Estimated by a model fitted to DFT

## Ag(001) on MoC(10−10) (tungsten carbide structure)
ML-predicted r2SCAN+rVV10 results
remark: this method has passed no lab check, and failed one on pairs that react
work of separation: 2.6 J/m²

## F-43m InSb(110) on Pn-3m SiC2N4(100)
ML-predicted r2SCAN+rVV10 results
work of separation: 1.2 J/m²

## R3m Ga3PO7(11-20)/Fm-3m NaI(100) interface
ML-predicted r2SCAN+rVV10 results
work of separation: 1 J/m²

## Pm-3m ThRh3(100)/Pm-3m HfRu(111) interface
ML-predicted r2SCAN+rVV10 results
work of separation: 5.2 J/m²